Values estimated by a neural network for possibly hypothetical materials (not calculations)

compound; method; shortest distance across [Å]
I4/mmm Na2HgO2(001) on F-43m AlAs(110); ML-r2SCAN+rVV10; 2.27
LaYO3(100)/AgCd2GaS4(110) stack; ML-r2SCAN+rVV10; 2.06
Mg(10-10)/ScRh3(100) stack; ML-r2SCAN+rVV10; 2.51
ThCl4(001)/SrP(10-10) stack; ML-r2SCAN+rVV10; 2.67
KTaO3(100)/Si(111) stack; ML-r2SCAN+rVV10; 1.67
Xe(111)/InGaP2(100) [zincblende (110)] stack; ML-r2SCAN+rVV10; 3.73
Hf(0001)/cubic La2O3(110) stack; ML-r2SCAN+rVV10; 2.00
Pd2B(101)/SrZn2P2(0001) stack; ML-r2SCAN+rVV10; 2.28
CdBr2(0001) [4H polytype]/TiO(20-1) stack; ML-r2SCAN+rVV10; 2.75
Ti2AlC(0001)/FeGa3(111) stack; ML-r2SCAN+rVV10; 2.47
MnGa(110)/cubic GaN(110) stack; ML-r2SCAN+rVV10; 1.99
Ta(110)/KTbS2(0001) stack; ML-r2SCAN+rVV10; 3.58
BaO(100)/CuAlTe2(110) stack; ML-r2SCAN+rVV10; 1.73
trigonal SiO2(10-10)/Ca3PN(110) stack; ML-r2SCAN+rVV10; 1.70
4H SiC(11-20)/Sr3P2O8(0001) stack; ML-r2SCAN+rVV10; 1.82
K2PaF7(001)/CoGa(110) stack; ML-r2SCAN+rVV10; 2.00